Rough figures, taken from calculations and perturbed at random.

Within approximate r2SCAN+rVV10, the work of separation without relaxation for MoSSe monolayer (Se side down) contacted by As(0001) comes to about 0.34 J m-2.
In approximate DFT (r2SCAN), the segregation energy E_seg from the In0.5Ga0.5As interior associated with N incorporated on the As sublattice at the In0.5Al0.5As-on-In0.5Ga0.5As(001) interface (1.44 × 10¹⁴ atoms per square centimeter) is -0.57 eV.
Method: approximate DFT (r2SCAN); property: E_m (3D); structure: migration of the Fe interstitial in AlAs (singly positive, unpaired electrons: 3); value: about 0.6 eV.
The value we adopt for the approximate DFT (r2SCAN) Q (diffusion) of migration of the Mo_Ir–v_Ir pair in Ir is about 4.95 eV.
The approximate HSE06 with spin–orbit coupling functional places the shift in the Schottky barrier for electrons for the Si/amorphous Hf0.50Si0.50 interface (sample 3) with Sn in place of Si at site 2 of layer 2 (neighboring atoms: 1 Hf and 4 Si) at 0.17 eV.
Evaluating the charge-state transition level (+2/-1) referenced to the VBM for C on N's site next to Cd on Ga's site in wurtzite GaN (P63mc) with approximate hybrid DFT (HSE06) gives about 1.1 eV.
